Neural-network predictions

monoclinic Nb2Se (100) contact on cubic HfO2 (110), coincidence cell 3 / ML-r2SCAN+rVV10 with HSE06 band edges (remark: this method failed a lab check) / n-type SBH: 1.40 eV
rutile IrO2 (101) contact on cubic SiC2N4 (111) / ML-r2SCAN+rVV10 with HSE06 band edges (remark: this method failed a lab check) / n-type SBH: 3.61 eV
P63/mmc Ti3AlC2(0001) on F-43m AlAs(110) / ML-r2SCAN+rVV10 with HSE06 band edges (remark: this method failed a lab check) / n-type SBH: 0.59 eV
orthorhombic CoB (001) contact on hexagonal AgCoO2 (0001) / ML-r2SCAN+rVV10 with HSE06 band edges (remark: this method failed a lab check) / n-type SBH: 1.59 eV
tetragonal Nb5Te4 (100) contact on rhombohedral B (10-11) / ML-r2SCAN+rVV10 with HSE06 band edges (remark: this method failed a lab check) / n-type SBH: 1.48 eV
hcp Os (10-11) contact on palmierite-type Ba3P2O8 (0001) / ML-r2SCAN+rVV10 with HSE06 band edges (remark: this method failed a lab check) / n-type SBH: 3.79 eV
cubic ScPt3 (100) contact on tetragonal K2HgO2 (001) / ML-r2SCAN+rVV10 with HSE06 band edges (remark: this method failed a lab check) / n-type SBH: 0.65 eV
cubic Ta3Al2C (100) contact on β-NaN3 (01-12) / ML-r2SCAN+rVV10 with HSE06 band edges (remark: this method failed a lab check) / n-type SBH: 2.07 eV
orthorhombic Co2Si (100) contact on cubic CuBr (110) / ML-r2SCAN+rVV10 with HSE06 band edges (remark: this method failed a lab check) / n-type SBH: 1.25 eV
Fm-3m TaN(100) on P42/mnm TiO2(110) / ML-r2SCAN+rVV10 with HSE06 band edges (remark: this method failed a lab check) / n-type SBH: 0.40 eV
δ-Ni2Si (100) contact on tetragonal InGaAs2 (112) [zincblende (110)] / ML-r2SCAN+rVV10 with HSE06 band edges (remark: this method failed a lab check) / n-type SBH: 0.10 eV
rock-salt HoS (100) contact on monoclinic Sc2Si2O7 (110) / ML-r2SCAN+rVV10 with HSE06 band edges (remark: this method failed a lab check; 4f levels left out) / n-type SBH: 0.85 eV
P4/mmm SrNb4O6(001) on Ia-3 Gd2O3(110), fit 2 / ML-r2SCAN+rVV10 with HSE06 band edges (remark: this method failed a lab check; 4f levels left out) / n-type SBH: 1.67 eV
cubic TaIr3 (100) contact on sulvanite-type Cu3TaTe4 (100) / ML-r2SCAN+rVV10 with HSE06 band edges (remark: this method failed a lab check) / n-type SBH: 0.81 eV
fcc Cu (110) contact on tetragonal InGaSb2 (100) [zincblende (110)] / ML-r2SCAN+rVV10 with HSE06 band edges (remark: this method failed a lab check) / n-type SBH: 0.00 eV
β-Mo2N (101) contact on rhombohedral MgCN2 (01-12), coincidence cell 2 / ML-r2SCAN+rVV10 with HSE06 band edges (remark: this method failed a lab check) / n-type SBH: 1.93 eV